LaTaS4 (space group I41/amd) by ML-r2SCAN and r2SCAN+rVV10 → static dielectric constant 11
trigonal silica (10-10) covered by trigonal titanium ditelluride (0001), lattice match 2 by ML-r2SCAN+rVV10 with HSE06 band edges (remark: this method failed a lab check) → electron barrier 3.2 eV
Lu9In2Se3S7 (space group Fmmm) by ML-HSE06 → predicted band gap 0.0 eV
hexagonal La3Zr5Ni27Sn3As9 (space group P-6m2) by ML-r²SCAN → predicted band gap 0.0 eV